formula  space group  system  theory  result
Hf2Ga3  P4/m  (110) surface  ML-DFT-r2SCAN  E_vac − EF 4.2 eV
Zn2W3O8  P63mc  -  ML-r2SCAN+U  rigidity modulus 78 GPa